formula; theory; remark; E_c − E_F at the interface [eV]
Mg₂Au/Ga₂AsP (001) metal-semiconductor junction; ML-r2SCAN with HSE06 band edges; this method failed a lab check; 1.03